A fitted model's guesses for real and hypothetical materials

| Formula | Method | Remark | Gravimetric density [g/cm^3] |
|---|---|---|---|
| Ta-Co-Zr glass (39 at.% Co and 21 at.% Zr, balance Ta) | ML-DFT (r2SCAN) | a learned potential made the glass | 11.84 |
| amorphous Nb45Pt29Sr26 oxide | ML-r²SCAN+rVV10 | a learned potential made the glass | 5.54 |